Machine-learning estimates for real and hypothetical materials (not calculations)

According to ML-r²SCAN+rVV10, NdCd(100) (Pm-3m) grown on Sc2Si2O7(110) (C2/m) (remark: this method failed a lab check) has an interface separation energy of 1.29 J/m^2.
At the ML-r²SCAN+rVV10 with HSE06 band edges level, Y2O3(110) covered by Ba(110) shows an n-type SBH of 1.05 eV.